Task: estimate the ML-r2SCAN+rVV10 shifted to the HSE06 gap result for monoclinic Ge10H12Y2O5S [P21].
Answer: onset of direct absorption at 10 per μm 3.44 eV

Q: What does ML-r2SCAN+U+rVV10 shifted to the HSE06 gap give for trigonal FrNiIrCl6 [P312]?
A: The onset of direct absorption at 10 per μm is 4.17 eV.

Task: estimate the ML-r2SCAN+rVV10 shifted to the HSE06 gap result for monoclinic In3USn2S6 [C2/m].
Answer: onset of direct absorption at 10 per μm 1.86 eV

Task: estimate the ML-r2SCAN+rVV10 shifted to the HSE06 gap result for orthorhombic LiCeBiSe4 [Imma].
Answer: onset of direct absorption at 10 per μm 2.03 eV

Task: estimate the ML-r2SCAN shifted to the HSE06 gap with spin–orbit coupling result for monoclinic Hg2S2O7 [C2].
Answer: onset of direct absorption at 10 per μm 4.60 eV

Task: estimate the ML-r2SCAN+rVV10 shifted to the HSE06 gap result for triclinic C16H12Cl2HgN4O2 [P-1].
Answer: onset of direct absorption at 10 per μm 3.64 eV

Task: estimate the ML-r2SCAN+rVV10 shifted to the HSE06 gap result for rhombohedral KCeZnSe3 [R3m].
Answer: onset of direct absorption at 10 per μm 4.89 eV

Q: What does ML-r2SCAN shifted to the HSE06 gap give for trigonal BaCd2V2O8 [P-3]?
A: The onset of direct absorption at 10 per μm is 5.15 eV.

Q: What does ML-r2SCAN+rVV10 shifted to the HSE06 gap give for rhombohedral NpOBr [R-3m]?
A: The onset of direct absorption at 10 per μm is 2.57 eV.

Q: What does ML-r2SCAN shifted to the HSE06 gap give for orthorhombic Ba6GdY2Pa3O18 [Pmm2]?
A: The onset of direct absorption at 10 per μm is 6.22 eV.

Task: estimate the ML-r2SCAN+rVV10 shifted to the HSE06 gap result for orthorhombic C4H5PO2Se2 [P212121].
Answer: onset of direct absorption at 10 per μm 3.99 eV

Q: What does ML-r2SCAN+rVV10 shifted to the HSE06 gap give for triclinic C13H13ClRbS2O3 [P-1]?
A: The onset of direct absorption at 10 per μm is 2.99 eV.

Q: What does ML-r2SCAN shifted to the HSE06 gap give for triclinic Cs2KNpF6 [P1]?
A: The onset of direct absorption at 10 per μm is 6.33 eV.

Q: What does ML-r2SCAN shifted to the HSE06 gap give for hexagonal K3Na4H6Br [P63/m]?
A: The onset of direct absorption at 10 per μm is 5.23 eV.

Task: estimate the ML-r2SCAN+rVV10 shifted to the HSE06 gap result for triclinic C12H21BrN2O [P-1].
Answer: onset of direct absorption at 10 per μm 5.27 eV

Q: What does ML-r2SCAN+rVV10 shifted to the HSE06 gap give for triclinic C14H21ClO4 [P-1]?
A: The onset of direct absorption at 10 per μm is 5.69 eV.